crystal  symmetry  method  result
Sr3Te2S  P-3m1, trigonal  ML-r²SCAN+rVV10 and r²SCAN  strongest infrared line 162 cm-1
SrSnAs2O6F2  R3, rhombohedral  ML-r²SCAN+rVV10  zero point energy 62.3 meV/atom